Within ML-r2SCAN+rVV10, the SnPb₃Se₄ (111) surface [P4/mmm] (from the bulk band edges) is found to have an ionization energy of 3.98 eV.

amorphous TiO₂–SnO₂–Ta₂O₅ (79.2 mol% TiO₂, 16.7 mol% SnO₂, 4.2 mol% Ta₂O₅) was studied in ML-r2SCAN (remark: a learned potential made the glass), where its static dielectric constant equals 26.1.

ordered Sr₀.₃₇₅Ca₀.₆₂₅Te [R3̄m] was studied in ML-r2SCAN and r2SCAN+rVV10, where its static permittivity equals 10.9.

Migration of the iron vacancy in iron(II) molybdate (FeMoO₄) [Cmmm] (ion charge: 3, path: the easiest) was studied in ML-r2SCAN+U on a learned potential's paths, where its migration barrier equals 1.61 eV.

Within ML-r2SCAN, BC₂N [Pmm2] is found to have an electronic permittivity of 6.47.

silver zinc phosphate (AgZnPO₄) [P2₁/c] was studied in ML-r2SCAN+rVV10, where its energy of formation equals -1.83 eV/atom.

Within ML-HSE06 + SOC, an InₓGa₁₋ₓAs (x = 0.125)/In₀.₀₆₂₅Ga₀.₉₃₇₅As₀.₆₈₇₅Sb₀.₃₁₂₅ heterostructure on a (001) In₀.₅₆₂₅Ga₀.₄₃₇₅As substrate (remark: this method failed a lab check) is found to have an electron barrier from the first layer into the second of 0.16 eV.

Fr2CaBr4 [I4/mmm] was studied in ML-r2SCAN+rVV10, where its predicted band gap equals 4.77 eV.

Within ML-r2SCAN+rVV10, TaC(100) on YSi(111) (remark: this method failed a lab check) is found to have a work of separation of 1.88 J/m².

Within ML-r2SCAN, PtGa2In8 [P-1] is found to have an energy of formation of -0.10 eV/atom.

Ni_Mg in ordered inverse spinel magnesium gallate [P4₁22] was studied in ML-HSE06 (remark: further charges may be stable), where its transition level above valence band (+1/0) equals 1.43 eV.

Within ML-r2SCAN+rVV10, amorphous Al₂O₃–ZrO₂–CaO–SiO₂ (52.7 mol% Al₂O₃, 22.9 mol% ZrO₂, 18.3 mol% CaO, 6.1 mol% SiO₂) (remark: a learned potential made the glass) is found to have a density of 3.47 g/cm³.